Estimated by a model fitted to DFT

compound; symmetry; system; method; binding energy (positive if they attract) (Fermi level at the conduction band's bottom) [eV]
monoclinic indium gallium zinc oxide; P2/m, #10; vacancy on the zinc sublattice paired with yttrium at the gallium position (V(Zn)–Y(Ga)), modeled as an ordered alloy; ML-DFT-HSE06; 0.34